Calculated results with some random noise added

Calculations on F on O's site next to Mg on Hf's site in HfO2 (Pca21) with approximate HSE yield a binding energy (positive if they attract) (F_O(-1) + Mg_Hf(-2) → F_O–Mg_Hf(-3)) of 0.44 eV.
With approximate HSE, we obtain for Al on Ga's site next to P on N's site in wurtzite GaN (P63mc) a binding energy (positive if they attract) (Al_Ga(0) + P_N(+1) → Al_Ga–P_N(+1)) of -0.33 eV.
Calculations on the Be-Ti pair (Be_Al–Ti_Al) in aluminum nitride (AlN) with approximate HSE yield a binding energy (positive if they attract) (Be_Al(0) + Ti_Al(+1) → Be_Al–Ti_Al(+1)) of 0.25 eV.